{"formula": "CaMnCo2", "sg": "Fm-3m", "xc": "ML-r2SCAN meta-GGA", "P(EF) [%]": -19}